| formula | space group | system | functional | remark | result |
|---|---|---|---|---|---|
| Sn15Pt16MnMg32 | Fmm2, No. 42 | - | ML-r²SCAN | - | estimated band gap 0.00 eV |
| GaEuSiH | P3m1, No. 156 | - | ML-r²SCAN | - | bulk modulus K 60 GPa |
| amorphous Mg0.67Al0.29Ta0.04O1.205 | - | - | ML-r²SCAN | a learned potential made the glass | estimated E_gap (incl. tail states) 3.64 eV |
| kesterite SnBeCu2Se4 | - | Zn-for-Cu substitution (Zn_Cu), optimal growth conditions for forming the defect | ML-r2SCAN with HSE06 band edges | further charges may be stable | defect formation energy at mid-gap 0.46 eV |